Machine-learned estimates follow: all values approximate what the named method would give, and none is a calculation or measurement. Some random noise has been added.

With ML-predicted r2SCAN, the relaxed adhesion energy (work per area to split the interface, minimized over which surface keeps the impurity) for In(101) in contact with YF3(010) (β-YF3 structure) across an interface containing Mg at a dose of 9.9e14 cm^-2 (remark: not checked against measurements) is 0.4 J/m².
The ML-predicted r2SCAN+rVV10 number for the work of adhesion (energy per area to part the interface into relaxed surfaces, leaving the impurity where the energy is lower) of La(111) in contact with HfC(001) (rock salt structure) across an interface containing 1.2e15 atoms/cm² of S (remark: this method has passed no lab check, and failed one on pairs that react) is about 0.6 J/m².
ML-predicted r2SCAN+rVV10 | Ag(111) in contact with rock salt-type SrO(001) across an interface containing 3.8 Mn atoms per square nanometre (remark: this method failed a lab check: a work of adhesion's change between two substrates) | film-substrate work of separation (including relaxation, with the impurity remaining on the surface where it is more stable) | 1.5 J/m2
The ML-predicted r2SCAN prediction for the work of separation (relaxed, with the impurity staying on whichever surface gives the lower energy) of SrF2(110) (fluorite structure) coated with Ir(111), with 0.53 ML of B at the boundary (remark: not checked against measurements) is about 1.3 J/m2.
The value we adopt for the ML-predicted r2SCAN+rVV10 work of separation of NbB(010) (CrB structure) covered first with 7.2e14 N atoms per square centimetre and then with TiN(001) (remark: this method has passed no lab check, and failed one on pairs that react) is 1.2 J/m².
What does ML-predicted r2SCAN give for the relaxed separation work (lower of the values for leaving the impurity on the film or on the substrate) of the Ir(111)/ZnTiO3(0001) (ilmenite structure) interface with 1/2 ML of Mn (remark: not checked against measurements)? 2.5 J/m2.
For a layer of Ir(111) on a substrate of anti-CdI2-type Ta2C(0001) with B impurities at 1.2e15 cm⁻² sandwiched between them (remark: not checked against measurements), we find the ML-predicted r2SCAN relaxed work of separation (cost per unit area of detaching the film, with the impurity on the more favourable face) to be 4.6 J/m2.
With exchange and correlation described by ML-predicted r2SCAN+rVV10, the film-substrate work of separation (including relaxation, with the impurity remaining on the surface where it is more stable) for the Sn(100)/TiSi(001) (FeB structure) interface with C at an areal density of 2.8 nm^-2 (remark: this method has passed no lab check, and failed one on pairs that react) is 1.40 J/m2.
The ML-predicted r2SCAN+rVV10 result for the work of adhesion (energy per area to part the interface into relaxed surfaces, leaving the impurity where the energy is lower) of the Os(0001)/B-ended TiB2(0001) (aluminium diboride structure) stack with 0.89 ML of C between the layers (remark: this method has passed no lab check, and failed one on pairs that react) is about 3.6 J/m².
The value we adopt for the ML-predicted r2SCAN relaxed separation energy per unit area of NiSi(011) (MnP structure) coated with Cu(111), with 12.1 atoms of C per square nanometre at the boundary (remark: not checked against measurements) is 1.5 J/m2.
The ML-predicted r2SCAN result for the relaxed separation work of the CuAu(101)/rhombohedral oxyfluoride-type YOF(0001) stack with an amount of Al equivalent to 0.17 ML between the layers (remark: not checked against measurements) is 0.42 J/m2.
With the ML-predicted r2SCAN functional, the interfacial work of separation for an overlayer of Pd(111) on rutile-type RuO2(110) with Ti at 0.83 monolayer coverage at the buried interface (remark: not checked against measurements) works out to 3.7 J/m2.
For the relaxed separation energy per unit area of tetragonal zirconia-type ZrO2(001) coated with Co(0001), with O at a coverage of 0.67 ML at the boundary (remark: this method failed a lab check: a work of adhesion's change between two substrates), ML-predicted r2SCAN+rVV10 yields 0.29 J/m².
The ML-predicted r2SCAN+rVV10 result for the relaxed interfacial work of separation of the NiAl(110)/rhenium diboride-type ReB2(10-10) stack with an amount of F equivalent to 0.38 ML between the layers (remark: this method has passed no lab check, and failed one on pairs that react) is 1.43 J/m2.
Our ML-predicted r2SCAN+rVV10 estimate of the work of separation (relaxed, with the impurity staying on whichever surface gives the lower energy) for Sb(0001) on C40-type TaSi2(10-11) with 0.60 ML of H where the two meet (remark: this method has passed no lab check, and failed one on pairs that react) is 0.9 J/m2.
Our ML-predicted r2SCAN+rVV10 estimate of the work of separation for the TiN(001)/RuSi(110) (caesium chloride structure) interface after the addition of 12.1 Mg atoms per square nanometre (remark: this method has passed no lab check, and failed one on pairs that react) is about 1.7 J/m².
The short answer is that the ML-predicted r2SCAN+rVV10 work of separation after relaxation for Al(001) on orthorhombic perovskite-type LaScO3(100) with O at 3/4 monolayer coverage between them (remark: this method failed a lab check: a work of adhesion's change between two substrates) is 1.6 J/m².
